Estimated by a model fitted to DFT

* SrCuAs(11-20) on ZnTe(111)A: ML-estimated r2SCAN+rVV10 W_sep 0.83 J m⁻²
* Ce(001) deposited on Si-terminated V3Si(111): ML-estimated r2SCAN+rVV10 (remark: this method has passed no lab check, and failed one on pairs that react) W_sep 3.2 J m⁻²
* Nb3Sn(100) on Os(10-11): ML-estimated r2SCAN+rVV10 W_sep 5.19 J m⁻²
* Sb2Te3(0001) on Ge2Sb2Te5(0001): ML-estimated r2SCAN+rVV10 W_sep 0.33 J m⁻²
* t-ZrO2(100) on hexagonal GaN(10-10): ML-estimated r2SCAN+rVV10 W_sep 2.13 J m⁻²
* Ti5Se4(110) on TiS2(0001): ML-estimated r2SCAN+rVV10 (remark: this method failed a lab check: work of separation) W_sep 0.94 J m⁻²
* Pnma MoGe2(001) on Fm-3m Cu(100): ML-estimated r2SCAN+rVV10 W_sep 3 J m⁻²
* SrCN2(01-12) on InSb(100): ML-estimated r2SCAN+rVV10 W_sep 0.44 J m⁻²
* Fm-3m Ac(111) on Cmcm TiSi2(021): ML-estimated r2SCAN+rVV10 W_sep 2.56 J m⁻²
* R-3c Al2O3(0001) on P63/mmc BaAgSb(0001): ML-estimated r2SCAN+rVV10 W_sep 1.25 J m⁻²
* CoF2(110) on SnSe2(0001): ML-estimated r2SCAN+rVV10 W_sep 0.26 J m⁻²
* Pnma PtGe(001) on Fm-3m Co2MnSn(100): ML-estimated r2SCAN+rVV10 W_sep 3.3 J m⁻²
* AlGa3N4(010) [wurtzite (11-20)] on NdNbO4(010): ML-estimated r2SCAN+rVV10 W_sep 2.01 J m⁻²
* TaSi2(10-11) on Pt2Te3(0001): ML-estimated r2SCAN+rVV10 W_sep 1.05 J m⁻²
* BaAg5(11-21) on CuSe2(010): ML-estimated r2SCAN+rVV10 W_sep 1.35 J m⁻²
* ZrB12(100) on KF(100): ML-estimated r2SCAN+rVV10 (remark: this method failed a lab check: work of separation) W_sep 0.7 J m⁻²
* NaI(110) on CaF2(110): ML-estimated r2SCAN+rVV10 W_sep 0.38 J m⁻²
* PtIn2(111) on PtO2(100): ML-estimated r2SCAN+rVV10 (remark: this method failed a lab check: work of separation) W_sep 2.36 J m⁻²
* Ag(100) on CaZn2P2(0001): ML-estimated r2SCAN+rVV10 (remark: this method failed a lab check: work of separation) W_sep 1.25 J m⁻²
* PtSb(10-11) on TlBr(110): ML-estimated r2SCAN+rVV10 (remark: this method failed a lab check: work of separation) W_sep 0.72 J m⁻²
* Ce(001) on TiO2-ended SrTiO3(001) (cubic perovskite structure): ML-estimated r2SCAN+rVV10 (remark: this method failed a lab check: a work of adhesion's change between two substrates) W_sep 2.46 J m⁻²
* Ca(111) deposited on YSi(010): ML-estimated r2SCAN+rVV10 (remark: this method has passed no lab check, and failed one on pairs that react) W_sep 1.21 J m⁻²
* Pm-3n Nb3Sn(100) on I-42m NiSi3P4(100): ML-estimated r2SCAN+rVV10 (remark: this method failed a lab check: work of separation) W_sep 3.4 J m⁻²
* hexagonal La(0001) on TaN(10-10) [P-6m2]: ML-estimated r2SCAN+rVV10 W_sep 2.71 J m⁻²